Neural-network predictions.

[ML-r²SCAN] Sc25Bi6As4Pt5 (Fmm2): lowest plasmon energy ħω_pl = 15 eV
[ML-r²SCAN] Zn2Co6CuB2Au (P4/mbm): reflectance at 550 nm = 55 %
[ML-r²SCAN] SrAcIn intermetallic (C2/m): lowest plasmon energy ħω_pl = 10 eV
[ML-r2SCAN with HSE06 band edges] Ca3GaN3 (calcium gallium nitride) (P6_3/m), nitrogen-on-gallium antisite (N_Ga), at the defect's most favorable μ limit (remark: further charges may be stable): E_f(q = +2, EF = E_VBM) = 1.3 eV